Learned estimates of DFT results for possibly hypothetical materials (not simulated directly):

* VMo6O8 (P4/mbm): ML-DFT-r2SCAN unsigned degree of spin polarisation at E_F 0.5 %